Machine-learning estimates, not calculations

compound  functional  remark  work of separation [J/m²]
I4/mmm In(101) on Pm-3m Pd3Sn(111)  surrogate r2SCAN+rVV10  -  2.15
P42/mnm MgF2(100) on I4/mmm Rb2CaH4(001)  surrogate r2SCAN+rVV10  -  0.29
Ti2AlN(0001) with a dimolybdenum carbide (111) overlayer  surrogate r2SCAN+rVV10  -  4.68
AgMg(110)/calcium molybdate (001)  surrogate r2SCAN+rVV10  this method failed a lab check: a work of adhesion's change between two substrates  0.69
ZrGeTe4(010) with a ScPt(111) overlayer  surrogate r2SCAN+rVV10  this method failed a lab check: work of separation  1.52
cubic gallium nitride (110) with a silver iodide (100) overlayer  surrogate r2SCAN+rVV10  -  0.53
Cmcm NiB(110) on Pm-3m TiRu(100)  surrogate r2SCAN+rVV10  -  5.4
zinc gallate (110) with a triiron aluminide (110) overlayer  surrogate r2SCAN+rVV10  this method failed a lab check: work of separation  2.5
Ba2ZnAs2(010) with a scandium diboride (10-11) overlayer  surrogate r2SCAN+rVV10  this method failed a lab check: work of separation  0.87
I4/mcm Ir3Si(101) on Pmn21 WTe2(001)  surrogate r2SCAN+rVV10  -  1.28
RbHoS2(10-14) with a tin dioxide (101) overlayer  surrogate r2SCAN+rVV10  -  0.89
lithium(110)/tetragonal zirconia-type hafnium oxide (001)  surrogate r2SCAN+rVV10  this method failed a lab check: a work of adhesion's change between two substrates  1.41
YCu5(11-21) with a niobium diarsenide (001) overlayer  surrogate r2SCAN+rVV10  -  2.87
Pnnm CaCl2(110) on F-43m InAs(100)  surrogate r2SCAN+rVV10  -  0.36
Fm-3m InTe(110) on I-42d CdSnP2(101)  surrogate r2SCAN+rVV10  this method failed a lab check: work of separation  0.75
Zr2Ni(101) with a SrSn(010) overlayer  surrogate r2SCAN+rVV10  -  1.34
Cu2HgSiTe4(001) with a PaAs(100) overlayer  surrogate r2SCAN+rVV10  this method failed a lab check: work of separation  0.94
Nb3Te(111) with a rhenium(0001) overlayer  surrogate r2SCAN+rVV10  -  4.18
Pm-3m TmMg(100) on P-6m2 WC(10-10)  surrogate r2SCAN+rVV10  -  4.09
silver(001)/lithium chloride (001)  surrogate r2SCAN+rVV10  this method failed a lab check: a work of adhesion's change between two substrates  0.38
P63/mmc CaIn2P2(0001) on F-43m AlP(111)A  surrogate r2SCAN+rVV10  -  1.32
ditellurium pentoxide (100) with an yttrium fluoride (101) overlayer  surrogate r2SCAN+rVV10  -  0.83
aluminum(100) with a vanadium(100) overlayer  surrogate r2SCAN+rVV10  -  3.78
palladium(110) with an AuSn(10-10) overlayer  surrogate r2SCAN+rVV10  -  3.26
zirconium monotelluride (10-11) with a palladium silicide (10-10) overlayer  surrogate r2SCAN+rVV10  -  2.68
PtCoO2(01-12) with a dititanium oxide (10-10) overlayer  surrogate r2SCAN+rVV10  -  4.68
magnesium(10-10) with a tantalum iridium telluride (001) overlayer  surrogate r2SCAN+rVV10  -  0.62
titanium carbide (100) with a Ti4O5(100) overlayer  surrogate r2SCAN+rVV10  -  2.91
titanium monoboride (001) with a Cr5B3(112) overlayer  surrogate r2SCAN+rVV10  -  5.53
SrHg(110) with a Co2MnSi(110) overlayer  surrogate r2SCAN+rVV10  -  2.21
yttrium dihydride (110) with a hafnium digermanide (001) overlayer  surrogate r2SCAN+rVV10  -  1.79
yttrium dihydride (110) with a LuIr2(111) overlayer  surrogate r2SCAN+rVV10  -  2.63